Estimates, from a fitted model

Columns: ML-estimated lattice constant a [Å]; ML-estimated enthalpy of formation [eV/atom]
Sr₂Nb₂O₆F (#227), 8.50 -3.2
Ca0.188Sr0.752Mn0.81Te1.17O6 (P312), 5.567 -2.0
InCo₂Mn (#225), 6.066 -0.10
NdCu1.0176Ni0.0424As2 (P4/nmm), 4.000 -0.9
Fe₂N₀.₆₅C₀.₁₀₈S₀.₁₆₂ (#162), 6.064 -0.13
CrCTe₂ (#164), 3.867 0.06
Zr₂As₇Ni₁₂ (#174), 9.00 -0.54
Rb₃Dy₂Br₉ (#164), 8.39 -2.2